Estimates for ideal, clean interfaces

TiS$_{3}$(001) with a KZnF$_{3}$(110) overlayer by ML-estimated r2SCAN+rVV10 -> ideal work of separation (W$_{sep}$) 0.24 J/m²
Te$_{2}$O$_{5}$(100) with a BeO(0001)A overlayer by ML-estimated r2SCAN+rVV10 -> ideal work of separation (W$_{sep}$) 2.19 J/m²
GaP(110) with a BaSrTi$_{2}$O$_{6}$(110) [perovskite (100)] overlayer by ML-estimated r2SCAN+rVV10 -> ideal work of separation (W$_{sep}$) 0.63 J/m²
VB$_{2}$(10-11) with a tetragonal YSi$_{2}$(001) overlayer by ML-estimated r2SCAN+rVV10 -> ideal work of separation (W$_{sep}$) 2.49 J/m²
BeSe(100) with a Ru(10-11) overlayer by ML-estimated r2SCAN+rVV10 (remark: this method failed a lab check: work of separation) -> ideal work of separation (W$_{sep}$) 2.16 J/m²
FeAs$_{2}$(101) with a PrMg$_{2}$(110) overlayer by ML-estimated r2SCAN+rVV10 (remark: this method failed a lab check: work of separation) -> ideal work of separation (W$_{sep}$) 2.63 J/m²
P-3m1 PtTe2(0001) on P6/mmm NbAu2(10-11) by ML-estimated r2SCAN+rVV10 -> ideal work of separation (W$_{sep}$) 1.43 J/m²
Pr$_{2}$O$_{2}$Te(101) with a Ti$_{2}$AlN(0001) overlayer by ML-estimated r2SCAN+rVV10 (remark: this method failed a lab check: work of separation) -> ideal work of separation (W$_{sep}$) 1.63 J/m²
V$_{3}$Si(110) with a ScPt(110) overlayer by ML-estimated r2SCAN+rVV10 -> ideal work of separation (W$_{sep}$) 3.75 J/m²
P-3m1 TiTe2(0001) on P-3m1 MgCl2(0001) by ML-estimated r2SCAN+rVV10 (remark: this method failed a lab check: work of separation) -> ideal work of separation (W$_{sep}$) 0.24 J/m²
Ti$_{5}$Si$_{3}$(10-10) with a ZrSi$_{2}$(001) overlayer by ML-estimated r2SCAN+rVV10 -> ideal work of separation (W$_{sep}$) 3.84 J/m²
RbGeI$_{3}$(110) with a Cu$_{2}$O(110) overlayer by ML-estimated r2SCAN+rVV10 -> ideal work of separation (W$_{sep}$) 0.67 J/m²